A fitted model's guesses for real and hypothetical materials.

| Crystal | Space group | Case | Functional | Remark | Result |
|---|---|---|---|---|---|
| amorphous P0.6Sc0.4O2.1 on monolayer MoS2 | - | - | ML-r²SCAN with hybrid band edges | a learned potential made the glass; this method failed a lab check | electron injection barrier 2.8 eV |
| CaPb2S3 | Immm | (001) surface | ML-r²SCAN+rVV10 | - | VBM depth below vacuum 4.7 eV |
| a-Ga32S68 (at.%) | - | - | ML-r²SCAN with HSE06's shift | a learned potential made the glass; this method failed a lab check | estimated E_g (Tauc) 2.4 eV |
| tetragonal La2 Mn1 P3 Pd7(102) slab | I-4m2 | - | ML-r²SCAN | - | surface energy γ 1.3 J m⁻² |
| MgH2KrF2 | P4/mbm | - | ML-r²SCAN+rVV10 | - | hole effective mass 1.7 m0 |
| tetragonal Cu1 Mo1 Ni1 O6 | P43212 | - | ML-r²SCAN+U | - | conduction-band effective mass 4 m0 |
| monoclinic O3 Sb1 Y1 | P21/m | at a temperature of 300 K | ML-r²SCAN+rVV10 | - | κ_L (isotopically pure) 6 W/m·K |
| Y5Ru2Zn | I4/mcm | - | ML-r²SCAN | - | bulk modulus K 66 GPa |
| Li2AsP | P21/c | (100) surface | ML-r²SCAN | - | surface energy γ 0.3 J m⁻² |
| Na4Ge2Se5 | P-1 | (001) surface, from the bulk band edges | ML-HSE | - | VBM depth below vacuum 5.1 eV |
| NaCl(100)/ZnGeAs2(110), coincidence cell 2 | - | - | ML-r²SCAN+rVV10 | this method failed a lab check | ideal work of separation 0.2 J m⁻² |
| YIr2 on GaN(000-1) | - | - | ML-r²SCAN with HSE06 band edges | this method failed a lab check | Schottky barrier height for electrons 0.3 eV |
| TbIrGe | Pnma | (201) surface | ML-r²SCAN | - | surface energy γ 1.5 J m⁻² |
| rhombohedral Cs2 F6 Ga1 In1 | R-3m | - | ML-r²SCAN+rVV10 | - | bulk modulus K 35 GPa |
| trigonal O5 P1 Sb1 Sn1 | P-3m1 | - | ML-r²SCAN+U and HSE06 | - | static ε_r 24 |
| Hf3MnSi4 | P-42m | - | ML-GGA-PBEsol | - | bulk resistivity at room temperature 78 μΩ cm |
| CuInTe2(001) with a Pr2O2S(0001) overlayer | - | - | ML-r²SCAN+rVV10 with HSE06 band edges | 4f levels left out | ΔE_v (Pr2O2S relative to CuInTe2) -0.9 eV |
| a-(La2O3)0.319(HfO2)0.551(Al2O3)0.065(Lu2O3)0.065 | - | - | ML-r²SCAN with HSE06's shift | a learned potential made the glass; this method failed a lab check | estimated E_g (Tauc) 5.4 eV |
| β-(InxGa1−x)2O3 (x = 0.125)/β-Al1.25In0.5Ga0.25O3 heterojunction on a (−201) β-Ga2O3 substrate | - | - | an ML model of a dielectric-dependent hybrid + spin-orbit coupling | this method failed a lab check | ΔE_v (β-In0.25Ga1.75O3 relative to β-Al1.25In0.5Ga0.25O3) 0.0 eV |
| GaAs1−xSbx (x = 0.5)/InxGa1−xP (x = 0.3125) heterojunction on a (001) GaAs substrate | - | - | ML-HSE06 + spin-orbit coupling | this method failed a lab check | ΔE_c (In0.3125Ga0.6875P relative to GaAs0.5Sb0.5) 0.1 eV |
| Na2PtO2(011)/AlAs(110) | - | - | ML-r²SCAN+rVV10 | this method failed a lab check | ideal work of separation 0.4 J m⁻² |
| amorphous Al34Y34Si32 oxide | - | - | ML-r²SCAN | a learned potential made the glass | formation energy per atom (ΔE_f) -3.3 eV atom⁻¹ |
| hexagonal Pd1 Pt5 | P6/mmm | - | ML-r²SCAN | - | bulk resistivity at room temperature 13 μΩ cm |
| KNiIrCl6 | P-1 | - | ML-HSE | - | estimated E_gap 3.3 eV |
| body-centered cubic Pd | - | dilute Hf impurity | ML-r²SCAN | - | heat of solution with respect to the pure elemental solute -3.8 eV |
| tetragonal Ca2 La2 O8 W1 | I41/acd | - | ML-r²SCAN | - | estimated E_gap 3.5 eV |
| KRbAgCl3 | P42/m | - | ML-HSE06+D3 | - | estimated E_gap 4.5 eV |
| Au2O3 | Fdd2 | Sm on Au's site | ML-DD-RSH-CAM | further charges may be stable; 4f levels left out | (0/+) charge transition level above the VBM 0.8 eV |
| CrAgO2 | R-3m | - | ML-r²SCAN+U | - | mean linear CTE at 300 K 6 ppm/°C |
| monoclinic Ge1 O6 Si2(11-1) slab | C2/c | from the bulk band edges | ML-HSE | - | VBM depth below vacuum 9.8 eV |
| Ba6Al2V3S12O3 | P63mc | carriers: both | ML-HSE06 with spin-orbit coupling where it matters, averaged at 300 K, over all directions | - | average effective mass of holes with the HSE06 hybrid functional 10 m0 |
| orthorhombic Ag2 P1 Si1(010) slab | Pbca | - | an ML model of the study of adsorption in HSE06+D4 (starting from r²SCAN+rVV10's structures) | - | HSE06+D4 adsorption energy of sulfur -0.9 eV |